Estimates, from a fitted model

ML-estimated optical dielectric constant:
Sr2SnBr8 = 3.44
Br1 Fe1 = 4.56
Bi0.75Pr0.25PO4 = 3.76
TeBr4 (tellurium(IV) bromide) = 5.3
As1 F6 = 1.83
Er1 Ga1 Na2 S4 = 4.74
Co1 Mn1 O6 Pr2 = 5.6
CsBaF3 = 2.14
As1 O7 Sr2 V1 = 3.24
RbGeNbS5 = 6.0
Al2 Br17 Cs2 Fe3 = 3.60
TbGaO3 (Pnma) = 3.98
Al0.1025Ga0.3075In0.05B0.54N = 4.44
C11 Ca6 Cd2 Ge3 N24 = 3.56
Bi1 Ca7 O12 = 3.63
hexagonal Al0.92In0.08N (P63mc) = 4.30
rhombohedral F6 Pb1 Pd1 (R-3) = 3.04
Al3 N8 P3 = 4.34
SrV2F12 = 2.40
P1 Sb1 Se4 = 10.1
Al0.6In0.4N = 4.86
Eu3 O12 Ru5 = 8.3
Cs0.1K0.9Cl = 2.20
Al0.56In0.03Ni0.0328Ga0.3772N = 4.54